Neural-network predictions for real and hypothetical materials (not simulated directly).

hexagonal Y<sub>2</sub>Ir<sub>9</sub>B<sub>6</sub> (P6/mmm) by ML-r²SCAN => largest intraband plasma frequency 4.30 eV